Surrogate-model predictions

formula, system, functional, binding energy when E_F lies at the host's own trapped hole's level [eV]
monoclinic HfO2, 1NN complex of the Na interstitial with an extra H atom between lattice sites, ML-HSE06, -0.09